ML-r2SCAN gives O5 Pb3 Sc2 Se1 [P4/mmm, No. 123] a density of 7.8 g/cm³.
ML-r2SCAN predicts that Al16 Ge7 Sc6 [Fm-3m, No. 225] has a reflectance (633 nm) of 62 %.
ML-r2SCAN+rVV10 predicts that Cd2 Hg3 Li3 S12 Tl3 Zn1 [R3, No. 146] has a gap slope with pressure of 31 meV/GPa.
ML-r2SCAN+rVV10 gives orthorhombic thorium disulfide (100) on cubic NdPdBi(110) a shortest distance across of 2.5 Å.
ML-r2SCAN predicts that Al2 Ba3 Rh7 [R-3m, No. 166] has a states at Fermi level with spin-orbit coupling of 0.54 per eV per atom.
ML-r2SCAN predicts that a neutral vacant Ni site in Ca1 Ni1 [Cmcm, No. 63] (in the nickel-rich limit) has a unrelaxed formation energy of 0.8 eV.
ML-r2SCAN+rVV10 predicts that Ba5Ir4As4Cl2F4 [I4/mmm] has a density of 7.9 g/cm³.
ML-r2SCAN predicts that B5 Fe4 Li2 [Fmmm, No. 69] has a states at Fermi level of 0.27 per eV per atom.